* Cu host with Cr solute at T = 400 K: ML-r2SCAN intergranular segregation free energy -0.32 eV
* Re in Ni at 850 K: ML-r2SCAN intergranular segregation free energy -0.16 eV
* Cu host with Be solute at T = 900 K: ML-r2SCAN intergranular segregation free energy -0.39 eV
* Mo host with Ti solute at T = 750 K: ML-r2SCAN intergranular segregation free energy -0.10 eV
* Ir in Al at 700 K: ML-r2SCAN intergranular segregation free energy -0.62 eV
* Hg in Al at 800 K: ML-r2SCAN intergranular segregation free energy -0.42 eV
* Rh in Al at 750 K: ML-r2SCAN intergranular segregation free energy -0.51 eV
* Na in Al at 700 K: ML-r2SCAN intergranular segregation free energy -0.77 eV
* Ta host with Cr solute at T = 850 K: ML-r2SCAN intergranular segregation free energy -0.61 eV
* Pd host with La solute at T = 600 K: ML-r2SCAN intergranular segregation free energy -0.94 eV
* Rh host with V solute at T = 650 K: ML-r2SCAN intergranular segregation free energy -0.13 eV
* Al host with Fe solute at T = 400 K: ML-r2SCAN intergranular segregation free energy -0.36 eV
* Al host with Au solute at T = 700 K: ML-r2SCAN intergranular segregation free energy -0.44 eV
* Ag host with Ga solute at T = 600 K: ML-r2SCAN intergranular segregation free energy -0.19 eV
* Co host with Tl solute at T = 850 K: ML-r2SCAN intergranular segregation free energy -0.91 eV
* Ti host with Nb solute at T = 900 K: ML-r2SCAN intergranular segregation free energy -0.25 eV
* Au host with Br solute at T = 700 K: ML-r2SCAN intergranular segregation free energy -0.55 eV
* Sr in Ni at 600 K: ML-r2SCAN intergranular segregation free energy -2.19 eV
* F in Mo at 400 K: ML-r2SCAN intergranular segregation free energy -2.68 eV
* Y in Co at 650 K: ML-r2SCAN intergranular segregation free energy -1.51 eV
* Ca in Al at 450 K: ML-r2SCAN intergranular segregation free energy -1.12 eV
* Ru in Pd at 400 K: ML-r2SCAN intergranular segregation free energy -0.17 eV
* Al host with F solute at T = 550 K: ML-r2SCAN intergranular segregation free energy -0.76 eV
* Y in Ta at 650 K: ML-r2SCAN intergranular segregation free energy -0.95 eV